Surrogate-model predictions.

1. Zn2SnP2Te (I-4m2, #119): ML-r²SCAN+rVV10 enthalpy of formation -0.3 eV per atom
2. La2MgIr4Ga3 (P-4m2, #115): ML-r2SCAN meta-GGA enthalpy of formation -0.8 eV per atom
3. C9H12N2O2S (P21), interstitial O, in the growth that favours it most: ML-r²SCAN with HSE06 band edges (remark: further charges may be stable) formation energy (E_F = E_g/2) 1.8 eV
4. (100)-oriented NaMnCoGe surface (F-43m, #216): ML-r2SCAN meta-GGA surface energy γ 0.6 J/m²